A fitted model's guesses for real and hypothetical materials

Q: What does ML-DFT (r2SCAN) give for a dilute Co impurity in Fe (No. 225)?
A: The solution energy E_sol (elemental solute reference) is -0.1 eV.